These calculated values have been blurred a little, so none is exact

approximate HSE06 hybrid DFT gives a pair made of a scandium atom occupying a silicon lattice site and a magnesium atom occupying a silicon lattice site in 4H-SiC (P63mc, hexagonal) a binding energy of the complex for Mg_Si^{0} + Sc_Si^{0} ⇌ (Mg_Si-Sc_Si)^{0} (energy cost of separating the pair) of 0.37 eV.
approximate HSE06 hybrid DFT gives a pair made of an oxygen atom occupying a nitrogen lattice site and an arsenic atom occupying a nitrogen lattice site in GaN a binding energy of the complex for As_N^{0} + O_N^{+} ⇌ (As_N-O_N)^{+} (energy cost of separating the pair) of 0 eV.